Formula & Symmetry & System & Functional & Remark & Result \\
\hline
O$_2$SiYb & No. 122 & - & ML-DFT-r2SCAN & - & bulk modulus B$_0$ 89 GPa \\
TaW$_2$ & No. 70 & (1 0 0) surface plane & ML-DFT-r2SCAN & - & electron work function 4.63 eV \\
Ca$_{0.5}$Pb$_{0.5}$TiO$_3$/Na$_{0.5}$Ag$_{0.5}$SbO$_3$ heterojunction grown on NdGaO$_3$(001) & - & - & an ML model of a dielectric-dependent hybrid + spin-orbit coupling & this method failed a lab check & E$_v$(first layer) - E$_v$(second layer) 0.75 eV \\
Ba$_3$Mg$_9$S$_8$Te$_4$ & No. 3 & - & ML-DFT-r2SCAN & - & rigidity modulus 19.7 GPa \\
LaTiZn6CuPt5 & P1 & - & ML-DFT-r2SCAN & - & plasma energy 2.96 eV \\
Ge$_6$La$_4$Sr$_7$ & No. 12 & neutral vacancy on the La sublattice ($\mathrm{V_{La}}$), lanthanum chemical potential at its upper limit & ML-DFT-r2SCAN & - & E$_{form}$ 1.43 eV \\
Y3AgAl3Sn2 & P-62m & - & ML-DFT-r2SCAN & - & plasma energy 3.45 eV \\
P4/nmm LaOBr(001) on F-43m ZnS(110) & - & - & ML-r2SCAN+rVV10 with HSE06 band edges & - & E$_v$(film) - E$_v$(substrate) -1.04 eV \\
HfMn4In & F-43m & (111) surface & ML-BEEF-vdW, on RPBE's structures & - & N adsorption energy (BEEF-vdW) -1.78 eV \\
Al (111) on top of Mo-terminated CuAl2-type Mo$_2$B (001) & - & - & ML-r2SCAN+rVV10 & this method failed a lab check & work of interfacial separation per unit area 4.05 J m⁻² \\
TaSi2 on GaN(10-10) & - & - & ML-DFT-r2SCAN & - & interface energy per unit area 1.91 J m⁻² \\
KNa3(N3)4 & P422 & - & ML-r2SCAN+rVV10 & - & isotope-pure κ$_{ph}$ at T = 300 K, averaged over directions (BTE, r2SCAN) 1.20 W/m·K \\
face-centered cubic Pt (111)/D8m V$_5$Si$_3$ (110) & - & - & ML-r2SCAN+rVV10 & this method failed a lab check & interface separation energy 5.61 J m⁻² \\
a-ZrO$_2$ with a SbTi overlayer & - & - & ML-DFT-r2SCAN & a learned potential made the glass & work of separation W$_{sep}$ without relaxation 1.60 J m⁻² \\
Mg$_2$P$_3$Se$_6$ & No. 14 & - & ML-r2SCAN+rVV10 & - & electron effective mass m* 0.96 mₑ \\
In$_{0.3125}$Al$_{0.6875}$P/In$_{0.75}$Al$_{0.25}$As$_{0.8125}$P$_{0.1875}$ heterojunction grown on GaAs(001) & - & - & ML-HSE06 + spin-orbit coupling & this method failed a lab check & E$_c$(second layer) - E$_c$(first layer) -0.16 eV \\
a-SiO$_2$ with a W$_3$Ta overlayer & - & - & ML-DFT-r2SCAN & a learned potential made the glass; this method failed a lab check & effective work function (EWF) 4.11 eV \\
lutetium zirconium oxynitride glass (Lu$_{0.85}$Zr$_{0.15}$O$_{0.771}$N$_{0.536}$) & - & - & ML-DFT-r2SCAN & a learned potential made the glass & static relative permittivity 19.5 \\
AsHLa$_2$O$_2$ & No. 63 & - & ML-DFT-r2SCAN & without LO-TO splitting & ω$_{max}$(Γ) 1937 cm⁻¹ \\
Mg15Ag10S16O24 & Pm & at 300 K & ML-r2SCAN+U & - & phonon thermal conductivity of the isotopically pure crystal 1.89 W/m·K \\
CuPdSi$_2$ & No. 11 & - & ML-DFT-r2SCAN & - & resistivity ρ at 300 K 16.6 μΩ cm \\
KPSn & No. 62 & - & ML-DFT-HSE06 & - & predicted energy gap 1.66 eV \\
GePdRhY$_3$ & No. 1 & - & ML-DFT-r2SCAN & - & predicted energy gap 0.00 eV \\
GaMo$_3$S$_8$V & No. 160 & temperature: 300 & ML-r2SCAN+rVV10 & - & isotope-pure κ$_{ph}$ at T = 300 K, averaged over directions (BTE, r2SCAN) 15.4 W/m·K \\